{"compound": "ordered K2Mg0.5Hg0.5Se4", "space_group": "P-3m1, #164", "method": "ML-r2SCAN+rVV10", "atomic volume [A^3/atom]": 28.8}
{"compound": "ZnAl2I8", "space_group": "C2/m", "method": "ML-r2SCAN+rVV10", "atomic volume [A^3/atom]": 40.3}
{"compound": "AuSn2S", "space_group": "R-3m, #166", "method": "ML-r²SCAN", "atomic volume [A^3/atom]": 23.2}
{"compound": "Fr5CuO2Ir", "space_group": "P4/mmm", "method": "ML-r2SCAN+rVV10", "atomic volume [A^3/atom]": 35.8}
{"compound": "Y12Al7As", "space_group": "I4/mcm, #140", "method": "ML-r²SCAN", "atomic volume [A^3/atom]": 26.2}
{"compound": "Cd2SbAs2I", "space_group": "C2/c, #15", "method": "ML-r2SCAN+rVV10", "atomic volume [A^3/atom]": 29.0}
{"compound": "Ti5Cr5Cu2Rh3", "space_group": "P4mm, #99", "method": "ML-r²SCAN", "atomic volume [A^3/atom]": 13.8}
{"compound": "V5SbS15", "space_group": "P-3, #147", "method": "ML-r2SCAN+rVV10", "atomic volume [A^3/atom]": 19.3}
{"compound": "PdSbSe4", "space_group": "C2/m", "method": "ML-r2SCAN+rVV10", "atomic volume [A^3/atom]": 23.5}
{"compound": "GeY8", "space_group": "I4/mmm", "method": "ML-PBEsol", "atomic volume [A^3/atom]": 28.9}
{"compound": "YC (yttrium monocarbide)", "space_group": "Cmcm, #63", "method": "ML-r2SCAN+rVV10", "atomic volume [A^3/atom]": 16.5}
{"compound": "Y2Rh6Si", "space_group": "Fm-3m, #225", "method": "ML-r²SCAN", "atomic volume [A^3/atom]": 16.1}
{"compound": "Cu2S", "space_group": "Fmm2", "method": "ML-r2SCAN+rVV10", "atomic volume [A^3/atom]": 14.8}
{"compound": "Tl2TiBr6", "space_group": "P21/c, #14", "method": "ML-r2SCAN+rVV10", "atomic volume [A^3/atom]": 30.2}
{"compound": "TlTiCu4Al2", "space_group": "P4/mmm, #123", "method": "ML-r²SCAN", "atomic volume [A^3/atom]": 14.7}
{"compound": "ordered NaBa0.375Sr0.125Ca0.5PO4", "space_group": "P-3, #147", "method": "ML-PBEsol", "atomic volume [A^3/atom]": 13.1}